Machine-learning estimates, not calculations

[ML-predicted r²SCAN+rVV10] Cmcm FeAl6(100)/C2/m Ga2O3(100) (remark: this method failed a lab check: work of separation): work of separation W_sep = 1.04 J/m^2
[ML-predicted r²SCAN+rVV10] Fddd TiSi2(010)/R-3m Cs2O(0001) (remark: this method failed a lab check: work of separation): work of separation W_sep = 0.58 J/m^2